Estimates, from a fitted model

For each compound: ML-estimated tensile modulus [GPa]; ML-estimated bulk modulus K [gigapascals]; ML-estimated room-temperature thermal conductivity [W/mK]; ML-estimated linear thermal expansion coefficient [10⁻⁶/K]
cubic Mn4ZrC4N (Fm-3m): 300, 205, 12.5, 10.0
InSr4Si4: 73, 47.1, 1.71, 14.4
V0.5Pt0.5C: 293, 254, 21.6, 7.0
cubic V3Ti2B4N (Fm-3m): 470, 259, 40.5, 7.1
Ti3Mn2O8: 173, 161, 3.42, 8.0
Au3Sn: 60, 116, 40.6, 20.9
Be0.94Te0.06Ni: 200, 170, 38.9, 12.1
Ti4KGd5S16: 83, 68, 0.85, 15.0
Y0.98Ba0.02CrO3: 259, 200, 4.28, 8.9
Ho0.027Ta0.513Al0.16Fe0.3: 235, 209, 7.0, 8.1
Ti4Cu3BaO12: 235, 177, 2.91, 9.1
As6IrS17: 25.4, 12.8, 2.66, 20.4
Hf0.83Nb0.17B2: 533, 258, 79, 6.2
Si0.89Sn0.11: 131, 88, 21.1, 3.6
chromium(II) oxide: 161, 150, 15.2, 8.6
GaV2C: 279, 191, 31.2, 9.3
cubic ZrCeHN (Fm-3m): 157, 116, 7.2, 9.6
Al3Sc2Pr3O12: 231, 170, 3.47, 8.2
Ti2AlC0.9N0.1: 271, 145, 36.0, 8.3
CaH2In2O5: 127, 101, 3.82, 11.7
Er0.667Yb0.667Dy0.0334Lu0.6337Si2O7: 193, 153, 4.20, 3.5
CoHf2PO8: 183, 150, 3.21, 4.7
LuAu5: 106, 137, 44.2, 14.0
Fe4C: 176, 170, 13.5, 5.6
Ti0.91In0.09: 129, 104, 6.0, 10.3
Hf3.6Ge0.4: 156, 118, 8.3, 8.0
cubic TaCdCuS3 (F-43m): 74, 63, 1.04, 10.9
Ti0.62Sc0.38B1.97: 515, 223, 78, 7.1
Li1.4In0.6: 42.7, 28.0, 34.7, 31.6
Cu1.93Cd1.07InS4: 63, 67, 3.99, 8.4
ScTiTaNbHfC5: 438, 239, 20.9, 7.6
Sc1.49In0.51Si2O7: 200, 173, 5.1, 3.4